Surrogate-model predictions

Within estimated r2SCAN, the Cd interstitial, q = 0 in SiC [F-43m] (3C) is found to have a migration barrier of 1.6 eV.